Approximate values from a learned model for possibly hypothetical materials (not calculations).

* P63mc ZnO(11-20) on P63/mmc InGaO3(0001): ML-r2SCAN+rVV10 with HSE06 band edges valence band offset of ZnO with respect to InGaO3 0.63 eV
* film of tetragonal CsAgO(100) on orthorhombic TiP2S6(110): ML-r2SCAN+rVV10 with HSE06 band edges valence band offset of CsAgO with respect to TiP2S6 1.41 eV
* film of rhombohedral Al2O3(01-12) on PbFCl-type LaSF(001): ML-r2SCAN+rVV10 with HSE06 band edges valence band offset of Al2O3 with respect to LaSF -1.64 eV
* film of cubic PbS(110) on tetragonal CuGaS2(101): ML-r2SCAN+rVV10 with HSE06 band edges valence band offset of PbS with respect to CuGaS2 0.30 eV
* film of cubic BeSe(110) on orthorhombic MgB4(100): ML-r2SCAN+rVV10 with HSE06 band edges valence band offset of BeSe with respect to MgB4 -2.41 eV
* film of orthorhombic ScAlN2(010) [wurtzite (10-10)] on rhombohedral RbErS2(10-14), lattice match 3: ML-r2SCAN+rVV10 with HSE06 band edges (remark: 4f levels left out) valence band offset of ScAlN2 with respect to RbErS2 0.30 eV
* film of monoclinic PbTi3O7(101) on orthorhombic GdScO3(110): ML-r2SCAN+rVV10 with HSE06 band edges (remark: 4f levels left out) valence band offset of PbTi3O7 with respect to GdScO3 0.46 eV
* F-43m ZnSe(100) on Cmcm CaPtO3(110): ML-r2SCAN+rVV10 with HSE06 band edges valence band offset of ZnSe with respect to CaPtO3 0.13 eV
* film of rhombohedral MnTiO3(0001) on benitoite-type BaTiSi3O9(11-20): ML-r2SCAN+rVV10 with HSE06 band edges valence band offset of MnTiO3 with respect to BaTiSi3O9 2.58 eV
* Pnnm RuSb2(110) on Pnma Sb2S3(100): ML-r2SCAN+rVV10 with HSE06 band edges valence band offset of RuSb2 with respect to Sb2S3 0.62 eV
* film of tetragonal CaO2(001) on hexagonal MoTe2(0001): ML-r2SCAN+rVV10 with HSE06 band edges valence band offset of CaO2 with respect to MoTe2 -1.33 eV
* film of cubic BaS(100) on rhombohedral Bi2Te3(0001): ML-r2SCAN+rVV10 with HSE06 band edges valence band offset of BaS with respect to Bi2Te3 0.00 eV